Output of a DFT surrogate for materials that may not exist (not first-principles results).

| compound | symmetry | functional | estimated band gap Eg [eV] |
|---|---|---|---|
| AlGe2N3 | Pca21 | ML-r2SCAN | 1.99 |